Values estimated by a neural network

Calculations on orthorhombic Na2In2GeS6 in Fdd2 with ML-DFT (r2SCAN) (remark: without LO-TO splitting) yield a highest optical phonon frequency at Γ of 390 cm^-1.
With ML-DFT (r2SCAN), we obtain for tetragonal La3Y4 in I4/mmm (remark: without LO-TO splitting) a highest optical phonon frequency at Γ of 139 cm^-1.
Calculations on orthorhombic CaMgCo2F8 in Cmmm with ML-r²SCAN+U (remark: without LO-TO splitting) yield a highest optical phonon frequency at Γ of 516 cm^-1.
With ML-DFT (r2SCAN), we obtain for ZnAl2O4 in Pnma (remark: without LO-TO splitting) a highest optical phonon frequency at Γ of 828 cm^-1.
Calculations on ScNb2O4 in Pbcm with ML-DFT (r2SCAN) (remark: without LO-TO splitting) yield a highest optical phonon frequency at Γ of 700 cm^-1.
With ML-DFT (r2SCAN), we obtain for monoclinic NH4AlGeO4 in Cc (remark: without LO-TO splitting) a highest optical phonon frequency at Γ of 3481 cm^-1.
Calculations on tetragonal BeBi2S4 in I-42m with ML-DFT (r2SCAN) (remark: without LO-TO splitting) yield a highest optical phonon frequency at Γ of 521 cm^-1.
Calculations on monoclinic Zn4Te2P15Se2S2 in Cm with ML-DFT (r2SCAN) (remark: without LO-TO splitting) yield a highest optical phonon frequency at Γ of 490 cm^-1.
With ML-HSEsol, we obtain for tetragonal Rb2Sn4SeI8 in I4/m (remark: without LO-TO splitting) a highest optical phonon frequency at Γ of 162 cm^-1.
With ML-r²SCAN+rVV10, we obtain for tetragonal In8As7PS32 in P-4 (remark: without LO-TO splitting) a highest optical phonon frequency at Γ of 465 cm^-1.
With ML-PBEsol+U, we obtain for KSrTiTaO6 in P4mm (remark: without LO-TO splitting) a highest optical phonon frequency at Γ of 851 cm^-1.
With ML-DFT (r2SCAN), we obtain for monoclinic AgISc2O4 in P21 (remark: without LO-TO splitting) a highest optical phonon frequency at Γ of 643 cm^-1.
With ML-r²SCAN+U, we obtain for Lu2CuMnO6 in P21/c (remark: without LO-TO splitting) a highest optical phonon frequency at Γ of 635 cm^-1.
Calculations on tetragonal Nd2MoO6 in I41/acd with ML-DFT (r2SCAN) (remark: without LO-TO splitting) yield a highest optical phonon frequency at Γ of 925 cm^-1.
Calculations on GdCr3(YO3)4 in R32 with ML-r²SCAN+U (remark: without LO-TO splitting) yield a highest optical phonon frequency at Γ of 706 cm^-1.
Calculations on monoclinic Gd3ONSe2 in C2/m with ML-DFT (r2SCAN) (remark: without LO-TO splitting) yield a highest optical phonon frequency at Γ of 605 cm^-1.